Estimates, from a fitted model

# ML-estimated thermal conductivity [W/(m K)]; ML-estimated Young's modulus [gigapascals]
Si2O, 20.6 109
CaTe0.4Se0.6O4, 2.66 94
Ca3Si2P4, 3.93 93
Rb2LuCl5O20, 1.19 25.6
Zr1.12V0.98Zn0.675Sn0.225 (F-43m, #216), 3.75 149
BaGa2Ti2O8, 1.98 114
Ca4.85Nd0.15P3Se12F, 0.87 45.5
NaY(MoO4)2, 2.98 86
Cu3NbS3.86Se0.14, 3.64 63
Ca0.8Ag0.2C2S2O6F6, 1.80 13.9
NaO2Pr, 3.08 117
Li0.64Ag0.36InSe2, 1.25 39.8
Cr3SiNi3C7, 10.8 271
ZrIrS, 9.9 217
Hf2CuP3, 12.0 177
Yb0.02Si0.9MgGe0.1N2O0.03 (Pna2_1, #33), 15.6 265